Estimates, from a fitted model

Columns: ML-estimated direct gap [electron-volts]; ML-estimated static dielectric constant; ML-estimated high-frequency permittivity
In0.15Sn0.85S 1.37 42 11.7
EuSb0.5As1.5O4 2.15 10 3.85
orthorhombic Ge<sub>0.6</sub>Si<sub>0.4</sub>S (Pnma) 2.34 12 7.3
Ba<sub>2</sub>NCl 2.12 28 4.66
SrDyKO<sub>3</sub> 5.65 14 3.40
Ge<sub>0.47</sub>Sn<sub>0.53</sub>S 1.44 25 11.4
ZnAl1.1Ga0.9O4 5.91 9 3.27
Cu<sub>3</sub>Sb<sub>0.62</sub>Sn<sub>0.38</sub>S<sub>4</sub> 1.14 12 9.2
Cu0.93Ag0.07In5Se8 1.23 11 7.2
Y0.8Sc0.2N 1.44 65 8.7
Gd2SiS5 2.67 16 6.7
NaCaBr<sub>3</sub> 6.32 7.5 2.85
Pr<sub>3</sub>Sn<sub>6</sub>N<sub>11</sub> 2.37 21 7.0
InSI (indium sulfide iodide) 2.96 10 5.4
trigonal Ga<sub>6</sub>SnTe<sub>10</sub> (P3<sub>2</sub>21) 1.25 14 9.1
SnS0.95Se0.05 1.28 31 13.7